Surrogate-model predictions

surrogate r²SCAN+rVV10 gives Mg2Si(110) covered by HgCdTe2(112) [zincblende (110)] a work of separation per unit area of 1.4 J m⁻².
surrogate r²SCAN+rVV10 predicts that P4/mmm Ba2Nb5O9(001) on Pnma Ca2Si(100) (remark: this method failed a lab check: work of separation) has a work of separation per unit area of 1.8 J m⁻².